Surrogate-model predictions

P63/mmc MnAs(10-10) on P-421c Pd4Se(110) by estimated r2SCAN+rVV10 → work of separation (WoS) 2.54 J/m^2
cubic Na<sub>2</sub>S(111) with a monoclinic Gd<sub>3</sub>BiO<sub>3</sub>(100) overlayer by estimated r2SCAN+rVV10 → work of separation (WoS) 0.47 J/m^2
cubic ErNiSb(110) with a fcc Ag(110) overlayer by estimated r2SCAN+rVV10 (remark: this method failed a lab check: work of separation) → work of separation (WoS) 1.86 J/m^2
P42/mnm V8N(110) on Fd-3m LaNi2(110) by estimated r2SCAN+rVV10 → work of separation (WoS) 3.72 J/m^2